Estimates, from a fitted model

# ML-estimated Debye characteristic temperature [K]; ML-estimated thermal conductivity κ [W/(m K)]; ML-estimated highest phonon frequency [cm^-1]; ML-estimated average volume per atom [Å³]; ML-estimated polycrystalline shear modulus [GPa]
PtNi12: 425, 121, 288, 11.28, 84
TaTiNbVSn: 292, 4.06, 294, 17.53, 63
Cs2PdSn2: 122, 0.69, 231, 39.2, 8.0
AlPd2Se: 184, 10.8, 316, 16.30, 25.7
MgNbSi: 461, 16.0, 410, 16.95, 74
Ti3Al0.16Ga0.84: 437, 6.6, 321, 16.59, 56
SnB2W5: 368, 19.5, 566, 13.44, 135
Cs2Ag4HI3O: 103, 0.297, 846, 30.2, 6.6
Nb0.6Zr0.4 [Im-3m]: 208, 16.7, 223, 20.0, 24.3
Li2B2Se7: 202, 2.07, 759, 21.0, 11.1
GdPtAl3: 326, 19.2, 349, 18.58, 58
PrZn1.2Pt0.8: 187, 12.2, 188, 21.0, 22.2
Ba(AgP)2: 238, 5.6, 317, 21.8, 31.3
TiFe0.06GeRu0.94: 403, 4.01, 329, 14.80, 87
NaDyMn6O8 [Pm-3]: 466, 2.41, 560, 11.83, 55
CaMg2P2 [P-3m1]: 469, 6.6, 322, 21.7, 43.1